formula  symmetry  system  method  remark  result
KTaB2O6  Pmn2_1  interstitial B, under the most favorable growth conditions for the defect  ML-r2SCAN with HSE06 band edges  further charges may be stable  energy of defect formation with the Fermi level at the gap centre -0.50 eV
Bi3ThGe5BO18  P1  Ge on the B site, under the most favorable growth conditions for the defect  ML-r2SCAN with HSE06 band edges  further charges may be stable  energy of defect formation with the Fermi level at the gap centre 0.31 eV
Sr3GaN3  P6_3/m  Gd incorporated on the Sr sublattice, under the most favorable growth conditions for the defect  ML-r2SCAN with HSE06 band edges  further charges may be stable  energy of defect formation with the Fermi level at the gap centre -0.51 eV
K3InAs2  Ibam  H interstitial  an ML model of the study of a defect (r2SCAN+rVV10, against HSE06's band edges)  further charges may be stable  ΔEf of the defect at midgap under optimal growth conditions for its formation 0.92 eV
GaAl3Sb4  P-43m  Cu incorporated on the Al sublattice  an ML model of the study of a defect (r2SCAN+rVV10, against HSE06's band edges)  further charges may be stable  ΔEf of the defect at midgap under optimal growth conditions for its formation 1.21 eV
MgB7  Imma  Na incorporated on the Mg sublattice  an ML model of the study of a defect (r2SCAN, against HSE06's band edges)  further charges may be stable  ΔEf of the defect at midgap under optimal growth conditions for its formation 0.25 eV
HgIn4As4Se  R3m  La incorporated on the Hg sublattice, under the most favorable growth conditions for the defect  ML-r2SCAN+rVV10 with HSE06 band edges  further charges may be stable  energy of defect formation with the Fermi level at the gap centre 1.27 eV
AgCuGaBS4  Pc  P incorporated on the S sublattice  an ML model of the study of a defect (r2SCAN+rVV10, against HSE06's band edges)  further charges may be stable  ΔEf of the defect at midgap under optimal growth conditions for its formation 0.79 eV
RbSi3As3  Pmn2_1  As on the Rb site, under the most favorable growth conditions for the defect  ML-r2SCAN with HSE06 band edges  further charges may be stable  energy of defect formation with the Fermi level at the gap centre 1.37 eV
In3GaSb4  P-43m  H interstitial  an ML model of the study of a defect (r2SCAN+rVV10, against HSE06's band edges)  further charges may be stable  ΔEf of the defect at midgap under optimal growth conditions for its formation 1.73 eV
Ag2W2O7  P-1  Cl incorporated on the O sublattice, under the most favorable growth conditions for the defect  ML-r2SCAN with HSE06 band edges  further charges may be stable  energy of defect formation with the Fermi level at the gap centre 1.69 eV
Y12GeO20  I23  Ge on the Y site, under the most favorable growth conditions for the defect  ML-r2SCAN with HSE06 band edges  further charges may be stable  energy of defect formation with the Fermi level at the gap centre 1.37 eV
CsDyMgSe3  Cmcm  Sc incorporated on the Mg sublattice  an ML model of the study of a defect (r2SCAN, against HSE06's band edges, with one trapped carrier's self-interaction removed)  further charges may be stable  ΔEf of the defect at midgap under optimal growth conditions for its formation -0.01 eV
In3AlAs4  P-43m  Pm incorporated on the In sublattice, under the most favorable growth conditions for the defect  ML-r2SCAN+rVV10 with HSE06 band edges  further charges may be stable  energy of defect formation with the Fermi level at the gap centre 2.01 eV
Ga2AlS4  P-3m1  Al on Ga's site, in the growth that favours it most  ML-r2SCAN+rVV10 with HSE06 band edges  further charges may be stable  energy of defect formation with the Fermi level at the gap centre -0.06 eV
Li4Zr3S8  R-3m  missing S atom, under the most favorable growth conditions for the defect  ML-r2SCAN+rVV10 with HSE06 band edges  further charges may be stable  energy of defect formation with the Fermi level at the gap centre 0.33 eV
Nd3S2I5  Pnma  interstitial H  an ML model of the study of a defect (r2SCAN+rVV10, against HSE06's band edges)  further charges may be stable  ΔEf of the defect at midgap under optimal growth conditions for its formation 1.63 eV
MgIn2S4  R-3m  interstitial In, under the most favorable growth conditions for the defect  ML-r2SCAN+rVV10 with HSE06 band edges  further charges may be stable  energy of defect formation with the Fermi level at the gap centre 0.47 eV
Sn2ZrTiO6  R3m  Zr on the Ti site, under the most favorable growth conditions for the defect  ML-r2SCAN with HSE06 band edges  further charges may be stable  energy of defect formation with the Fermi level at the gap centre 0.06 eV
TiO2  Pbca  Ir incorporated on the Ti sublattice  an ML model of the study of a defect (r2SCAN, against HSE06's band edges)  further charges may be stable  ΔEf of the defect at midgap under optimal growth conditions for its formation 0.69 eV
Ba2Nb2O7  Cmc2_1  F incorporated on the O sublattice, under the most favorable growth conditions for the defect  ML-r2SCAN with HSE06 band edges  further charges may be stable  energy of defect formation with the Fermi level at the gap centre -1.04 eV
ScTaO4  P2/c  Pd interstitial  an ML model of the study of a defect (r2SCAN, against HSE06's band edges)  further charges may be stable  ΔEf of the defect at midgap under optimal growth conditions for its formation 3.39 eV
Ag2NiGeSe4  I-4  Ni on Ge's site, in the growth that favours it most  ML-r2SCAN with HSE06 band edges  further charges may be stable  energy of defect formation with the Fermi level at the gap centre 1.02 eV
Mg2Si  Fm-3m  interstitial H  an ML model of the study of a defect (r2SCAN, against HSE06's band edges)  further charges may be stable  ΔEf of the defect at midgap under optimal growth conditions for its formation 1.40 eV